Task: estimate the ML-r2SCAN+rVV10 result for MgMn4Se5Te4Zn4 (Pmn21, orthorhombic).
Answer: mean lattice thermal conductivity with one isotope of each element at 300 K by the Boltzmann equation in r2SCAN 6.4 W/(m K)

Task: estimate the ML-r²SCAN result for Ag3Cu3N2O20P8 (C2/c, monoclinic).
Answer: mean lattice thermal conductivity with one isotope of each element at 300 K by the Boltzmann equation in r2SCAN 0.89 W/(m K)

Task: estimate the ML-r2SCAN+rVV10 result for AgBiSe3Zn (P21/m, monoclinic) (at 300 K).
Answer: isotopically pure lattice thermal conductivity 0.67 W/(m K)

Q: What does ML-r²SCAN give for O7PbTi3 (I-4m2, tetragonal) (temperature: 300)?
A: The mean lattice thermal conductivity with one isotope of each element at 300 K by the Boltzmann equation in r2SCAN is 2.48 W/(m K).

Q: What does ML-r²SCAN give for TaAg5GeTe4S3 (C2/m)?
A: The mean lattice thermal conductivity with one isotope of each element at 300 K by the Boltzmann equation in r2SCAN is 0.58 W/(m K).

Q: What does ML-r²SCAN give for AsGaRb (C2/m, monoclinic)?
A: The mean lattice thermal conductivity with one isotope of each element at 300 K by the Boltzmann equation in r2SCAN is 2.27 W/(m K).

Task: estimate the ML-r2SCAN+rVV10 result for CaLaTbO4 (C2) (at 300 K).
Answer: isotopically pure lattice thermal conductivity 4.9 W/(m K)

Q: What does ML-r2SCAN+rVV10 give for As8CaCe3Mg2RaTh (C2/m, monoclinic) (temperature: 300)?
A: The mean lattice thermal conductivity with one isotope of each element at 300 K by the Boltzmann equation in r2SCAN is 3.7 W/(m K).

Task: estimate the ML-r²SCAN result for BaCu2O7Si2 (Cmcm, orthorhombic).
Answer: mean lattice thermal conductivity with one isotope of each element at 300 K by the Boltzmann equation in r2SCAN 3.3 W/(m K)

Q: What does ML-r2SCAN+rVV10 give for spinel Lu2MgSe4 (at 300 K)?
A: The isotopically pure lattice thermal conductivity is 5.8 W/(m K).

Q: What does ML-r²SCAN give for Y16Al15RuO48 (P-1)?
A: The mean lattice thermal conductivity with one isotope of each element at 300 K by the Boltzmann equation in r2SCAN is 7.1 W/(m K).

Task: estimate the ML-r²SCAN result for N2O3Ti3 (Immm, orthorhombic) (at 300 K).
Answer: isotopically pure lattice thermal conductivity 10.2 W/(m K)

Task: estimate the ML-r²SCAN result for Cd4SSeTe2 (Pc, monoclinic) (temperature: 300).
Answer: mean lattice thermal conductivity with one isotope of each element at 300 K by the Boltzmann equation in r2SCAN 3.4 W/(m K)

Task: estimate the ML-r²SCAN result for Cd3Lu4O9 (Pc, monoclinic) (at 300 K).
Answer: isotopically pure lattice thermal conductivity 2.36 W/(m K)

Q: What does ML-r²SCAN give for As4HgLi5YZn (Cm, monoclinic)?
A: The mean lattice thermal conductivity with one isotope of each element at 300 K by the Boltzmann equation in r2SCAN is 1.34 W/(m K).

Task: estimate the ML-r2SCAN+rVV10 result for ReS6TaW (P63/m, hexagonal) (temperature: 300).
Answer: mean lattice thermal conductivity with one isotope of each element at 300 K by the Boltzmann equation in r2SCAN 53 W/(m K)

Q: What does ML-r²SCAN give for As5BeGe3RbSn (Pmm2, orthorhombic)?
A: The mean lattice thermal conductivity with one isotope of each element at 300 K by the Boltzmann equation in r2SCAN is 3.9 W/(m K).

Task: estimate the ML-r²SCAN result for Ca3MnAg4Ge2Se10 (Cm) (temperature: 300).
Answer: mean lattice thermal conductivity with one isotope of each element at 300 K by the Boltzmann equation in r2SCAN 0.36 W/(m K)

Q: What does ML-r²SCAN give for Hf2O6Ti (P42/mnm, tetragonal) (at 300 K)?
A: The isotopically pure lattice thermal conductivity is 7.1 W/(m K).

Task: estimate the ML-r²SCAN result for ordered Sn0.5Ge0.5Te (P-1, triclinic) (temperature: 300).
Answer: mean lattice thermal conductivity with one isotope of each element at 300 K by the Boltzmann equation in r2SCAN 1.22 W/(m K)

Task: estimate the ML-r2SCAN+D4 result for AsTe (Cmc21, orthorhombic).
Answer: mean lattice thermal conductivity with one isotope of each element at 300 K by the Boltzmann equation in r2SCAN 1.10 W/(m K)

Task: estimate the ML-r2SCAN+U+rVV10 result for FeGe2KO10Si2 (P21212, orthorhombic) (at 300 K).
Answer: isotopically pure lattice thermal conductivity 2.12 W/(m K)

Q: What does ML-r²SCAN give for ordered Mg0.9375Zn0.0625O (P4/mmm, tetragonal) (at 300 K)?
A: The isotopically pure lattice thermal conductivity is 28.4 W/(m K).

Task: estimate the ML-r²SCAN result for B5H2Li3S10 (P41212, tetragonal).
Answer: mean lattice thermal conductivity with one isotope of each element at 300 K by the Boltzmann equation in r2SCAN 1.39 W/(m K)

Q: What does ML-r2SCAN+rVV10 give for Cd4CsP3 (P4/mmm, tetragonal)?
A: The mean lattice thermal conductivity with one isotope of each element at 300 K by the Boltzmann equation in r2SCAN is 1.44 W/(m K).

Task: estimate the ML-r²SCAN result for Zn2TiSnO6 (P21/c) (temperature: 300).
Answer: mean lattice thermal conductivity with one isotope of each element at 300 K by the Boltzmann equation in r2SCAN 3.8 W/(m K)

Q: What does ML-r²SCAN give for strontium pyrovanadate (P-1, triclinic) (at 300 K)?
A: The isotopically pure lattice thermal conductivity is 1.53 W/(m K).

Q: What does ML-r²SCAN give for B6BaH6O15Sr2 (P2/c, monoclinic)?
A: The mean lattice thermal conductivity with one isotope of each element at 300 K by the Boltzmann equation in r2SCAN is 1.70 W/(m K).

Q: What does ML-r²SCAN give for F28Mn6Pd3Sn (C2/m, monoclinic) (at 300 K)?
A: The isotopically pure lattice thermal conductivity is 2.16 W/(m K).

Task: estimate the ML-r2SCAN+rVV10 result for Cr2CsHfLiSe8Th (P2/m, monoclinic).
Answer: mean lattice thermal conductivity with one isotope of each element at 300 K by the Boltzmann equation in r2SCAN 1.89 W/(m K)

Task: estimate the ML-r²SCAN result for zinc germanate (P4122, tetragonal) (temperature: 300).
Answer: mean lattice thermal conductivity with one isotope of each element at 300 K by the Boltzmann equation in r2SCAN 11.3 W/(m K)

Q: What does ML-r2SCAN+U give for CrK2Na6Ni3O16 (P-1, triclinic) (at 300 K)?
A: The isotopically pure lattice thermal conductivity is 1.55 W/(m K).